Estimated by a model fitted to DFT

[estimated r²SCAN] α-quartz SiO2, Te_i diffusion, q = 0: migration barrier = 0.61 eV
[estimated r²SCAN] zinc-blende BAs, Zr_i diffusion, q = +2: migration barrier = 2.56 eV